Properties predicted by machine learning for known or invented materials.

ML-r2SCAN on a learned potential's paths gives O migration by the interstitial mechanism in BaTaO3 (Pm-3m) (path: the easiest) a migration barrier E$_m$ of 0.70 eV.

ML-DFT (PBEsol) predicts that the (110) monoclinic CrRu$_5$C$_4$ surface (C2/m, No. 12) has a WF of 4.63 eV.

ML-r2SCAN meta-GGA predicts that monoclinic Nd$_3$AgSiS$_7$ (P2$_1$, No. 4) has an effective mass of electrons of 0.97 m₀.

ML-r2SCAN meta-GGA predicts that a dilute In solute in Ta (Im-3m) has a solution energy referenced to the solute's elemental chemical potential of 0.12 eV.

ML-r2SCAN+rVV10 with HSE06 band edges gives the R$\bar{3}$ ScCl$_3$(0001)/P4/nmm LaOF(001) heterojunction a barrier height for holes going from ScCl$_3$ to LaOF of -2.13 eV.

ML-r2SCAN+U predicts that hexagonal Mg$_3$Mn$_2$HfO$_9$ (P6$_3$/mmc, No. 194) has an effective mass of electrons of 2.59 m₀.

ML-r2SCAN+rVV10 gives the (0001) trigonal Cs$_9$Sc$_{21}$GeS$_{40}$ surface (P31m, No. 157) (from the bulk band edges) a VBM depth below vacuum of 3.01 eV.

ML-r2SCANh gives orthorhombic Al$_3$In$_3$As$_2$P$_4$ (C222$_1$, No. 20) a high-frequency relative permittivity of 8.5.